Machine-learning estimates, not calculations

| crystal | space group | system | theory | result |
|---|---|---|---|---|
| SiGe, ordered as zinc blende (the real alloy is random) | - | Mg on Ge's site next to S on Si's site | ML-estimated HSE06 | binding energy evaluated at mid-gap 2.09 eV |
| zinc-blende GaP | - | C at a site normally held by Ga adjacent to the H_i defect | ML-predicted HSE06 | binding energy of the -1 complex 1.75 eV |
| GaSb | F-43m | substitutional Mn on the Ga sublattice diffusing with a Ga vacancy, q = +1, zinc-blende | ML-predicted r2SCAN | migration barrier 1.47 eV |
| CuAu-I ordered InGaAs2 | P-4m2 | complex of N at a site normally held by As and P occupying one Ga site at nearest-neighbour separation, an ordered alloy | surrogate HSE06 | pair binding energy at total charge 0 0.69 eV |